Machine-learning estimates, not calculations

Compound & Functional & Remark & W$_{sep}$ [J/m^2] \\
\hline
Pmn21 TaIrTe4(001) on P-3m1 TiTe2(0001) & surrogate r2SCAN+rVV10 & - & 0.31 \\
hexagonal Mo$_{2}$GaC(0001) deposited on monoclinic Te$_{2}$O$_{5}$(100) & surrogate r2SCAN+rVV10 & this method failed a lab check: work of separation & 3.68 \\